A fitted model's guesses for materials that may not exist:

| formula | symmetry | system | functional | result |
|---|---|---|---|---|
| Ba₂CaBiP | Cmc2₁, #36 | - | ML-r²SCAN shifted to the HSE06 gap+SOC | refractive index at 589 nm 3.7 |
| MgPtTeO₆ | P312, #149 | T/K = 300 | ML-r²SCAN | phonon thermal conductivity parallel to c 7 W/mK |
| CsTl₂LaBr₆ | R3, #146 | - | ML-r²SCAN+rVV10 | B/G 3.2 |
| AlAsSb (Sb fraction 0.25)–GaAs heterointerface, pseudomorphic on Al₀.₆₈₇₅Ga₀.₃₁₂₅P(001) | - | - | ML-HSE06+SOC | estimated band gap E_g of GaAs 1.4 eV |